Crystal; Symmetry; Functional; Result
Ga3 Ir4 Sc1 Y2; P-4m2; ML-r²SCAN; plasma frequency 3.36 eV
Ca1 P2 Rh3; P4/nmm; ML-r²SCAN; plasma frequency 3.28 eV
Nd3Sc4CuAg3Ir; Pnma; ML-r²SCAN; plasma frequency 1.89 eV
TlCuScS3; P21/m; ML-r²SCAN; plasma frequency 1.84 eV
B4 Ba6 Cu2 Ge2 Yb1; Pm; ML-r²SCAN; plasma frequency 1.41 eV
Ca2 Cu2 Mg1; C2/c; ML-r2SCAN+rVV10; plasma frequency 4.18 eV
Nb1 Ni3 Si2 Ta2 Zn1; P2/m; ML-r²SCAN; plasma frequency 2.54 eV
Ca1 N2 Ni1 Sn1; P4/nmm; ML-r²SCAN; plasma frequency 3.35 eV
Ga1 La6 Mg1; I4/mmm; ML-r²SCAN; plasma frequency 2.56 eV
Mn2CoSnC; P2; ML-r²SCAN; plasma frequency 2.04 eV
ZrTa4Fe21Ag14; Immm; ML-r²SCAN; plasma frequency 2.99 eV
Sc2Mn2Al8CrFe2; F-43m; ML-r²SCAN; plasma frequency 1.83 eV
Hf3 Mg2; P-3m1; ML-r²SCAN; plasma frequency 3.29 eV
Mg5MoRh6; Immm; ML-r²SCAN; plasma frequency 3.58 eV
Ca1 Pd5; P6/mmm; ML-r²SCAN; plasma frequency 4.86 eV
Au12 Bi3 Ni4 Y1; Cmcm; ML-r²SCAN; plasma frequency 3.49 eV
Au5 Fe1 La1; P4/mmm; ML-r²SCAN; plasma frequency 3.67 eV
Ca3Cu4Sb4; P-3m1; ML-r²SCAN; plasma frequency 3.07 eV
Li6Pd5As; P2/m; ML-r²SCAN; plasma energy in r2SCAN 4.14 eV
Co2 Si1 Zn1; Fm-3m; ML-r²SCAN; plasma frequency 4.93 eV
Au2 B4 Co3 Y2; Fmmm; ML-r²SCAN; plasma frequency 3.04 eV
Hf6CuSb2; P-62m; ML-r²SCAN; plasma frequency 3.23 eV
ZrN; R-3m; ML-r2SCAN, from the Fermi surface; mean plasma frequency 4.06 eV
Ba1 In5 Pd8 Sn1; C2/m; ML-r²SCAN; plasma frequency 4.09 eV
Al1 Ca5 Mg2; Pbam; ML-r²SCAN; plasma frequency 2.76 eV
Ba1 F11 Pd2; I4/mcm; ML-r²SCAN; plasma frequency 0.54 eV
Co2 Fe11 Pt3; Pm-3m; ML-r²SCAN; plasma frequency 5.42 eV
Mn2Co12P7; P-6; ML-r²SCAN; plasma frequency 1.49 eV
Al11 V4 Zn1; P4mm; ML-r²SCAN; plasma frequency 1.94 eV
DyHo3Re8; P4/ncc; ML-r²SCAN; plasma frequency 2.66 eV
Mg3Sb4; C2/m; ML-r2SCAN+rVV10; plasma frequency 3.86 eV
Au3 Cu9 Ni1 Si1; Amm2; ML-r²SCAN; plasma frequency 5.36 eV